# Properties predicted by machine learning for real and hypothetical materials

- Na3CaB4O12 (P-1): ML-HSE06 electronic permittivity 2.43